Estimates for ideal, clean interfaces

1. LaH$_2$(110)/NaCl(100) junction: ML-estimated r2SCAN+rVV10 (remark: this method failed a lab check: work of separation) work of separation W$_{sep}$ 0.53 J/m^2
2. Co$_2$AlSi$_2$(01$\bar{1}$1)/PtSn(10$\bar{1}$0) junction: ML-estimated r2SCAN+rVV10 work of separation W$_{sep}$ 1.78 J/m^2
3. Fm-3m Cu(100) on C2/m AlNbO4(110): ML-estimated r2SCAN+rVV10 (remark: this method failed a lab check: work of separation) work of separation W$_{sep}$ 1.07 J/m^2
4. Ag$_3$Sn(001)/Zr(10$\bar{1}$0) junction: ML-estimated r2SCAN+rVV10 work of separation W$_{sep}$ 2.67 J/m^2
5. Mg$_2$NF(001)/CoO(100) junction: ML-estimated r2SCAN+rVV10 work of separation W$_{sep}$ 2.35 J/m^2
6. tetragonal ZrO$_2$(100)/CaZnF$_4$(001) junction: ML-estimated r2SCAN+rVV10 work of separation W$_{sep}$ 1.25 J/m^2
7. Mg(0001)/Si(110) junction: ML-estimated r2SCAN+rVV10 (remark: this method failed a lab check: work of separation) work of separation W$_{sep}$ 1.94 J/m^2
8. Nb$_4$O$_5$(100)/Ca(100) junction: ML-estimated r2SCAN+rVV10 work of separation W$_{sep}$ 2.71 J/m^2